Estimated by a model fitted to DFT

SiC (P63mc), Mn migration by the vacancy mechanism, 4H, on C's site, paired with a vacancy of C, charge -1; ML-r²SCAN; migration barrier 4.39 eV
Si (silicon) (Fd-3m, #227), migration of the N<sub>Si</sub>–V<sub>Si</sub> pair, diamond-cubic, 1+ charge state; estimated r²SCAN; migration barrier 2.78 eV
m-zirconia, lanthanum replacing zirconium adjacent to an oxygen interstitial (La<sub>Zr</sub>–O<sub>i</sub>); estimated HSE06; pairing energy for Fermi level at the host's own trapped hole's level (energy cost of separating the pair) 0.66 eV
monoclinic HfO2 (P21/c), Al on Hf's site next to Mo on Hf's site; ML-predicted HSE06 (remark: shallow levels aren't counted); transition level ε(+2/+1) measured from the VBM 0.39 eV